Predictions of a model fitted to DFT for possibly hypothetical materials

ML-r²SCAN+rVV10 gives a (010) slab of K<sub>2</sub>TiTeSe<sub>2</sub> (space group Cmcm) an ionization energy of 3.96 eV. ML-r²SCAN+rVV10 predicts that Ag₂HgI₂Se(010) surface (space group Cmc2₁) has an ionization energy of 5.94 eV. ML-r²SCAN+rVV10 predicts that a (111) slab of francium indium gallium fluoride (Fr<sub>2</sub>InGaF<sub>6</sub>) (space group Fm-3m) has an ionization energy of 5.01 eV. ML-r²SCAN+rVV10 predicts that the (110) surface of ZnTcO3 (space group Pnnm) has an ionization energy of 5.36 eV. ML-r²SCAN gives a (100) slab of Ba<sub>4</sub>Mg(SiN<sub>2</sub>)<sub>4</sub>F<sub>2</sub> (space group P2<sub>1</sub>/c) an ionization energy of 2.90 eV. ML-r²SCAN+rVV10 predicts that a (0001) slab of aluminium sulphide (Al<sub>2</sub>S<sub>3</sub>) (space group P321) has an ionization energy of 6.16 eV. ML-r²SCAN gives a (100) slab of gallium orthoniobate (GaNbO<sub>4</sub>) (space group P4<sub>3</sub>32) an ionization energy of 7.75 eV. ML-r²SCAN predicts that a (110) slab of Sb<sub>4</sub>(TeO<sub>4</sub>)(PO<sub>4</sub>)<sub>3</sub> (space group Cm) has an ionization energy of 6.67 eV. ML-r²SCAN predicts that a (11-20) slab of lanthanum yttriate (LaYO<sub>3</sub>) (space group P6<sub>3</sub>cm) has an ionization energy of 5.15 eV. ML-r²SCAN+rVV10 predicts that a (31-2) slab of CsCuSiS<sub>3</sub> (space group C2/m) has an ionization energy of 4.48 eV. ML-r²SCAN+rVV10 predicts that a (112) slab of Y<sub>6</sub>Mg<sub>3</sub>O<sub>2</sub>N<sub>2</sub>Se<sub>6</sub>Cl<sub>2</sub> (space group P-1) has an ionization energy of 5.25 eV. ML-r²SCAN+rVV10 predicts that a (10-10) slab of barium magnesium tungsten nitride (BaMg<sub>2</sub>WN<sub>4</sub>) (space group P3<sub>1</sub>21) has an ionization energy of 3.26 eV.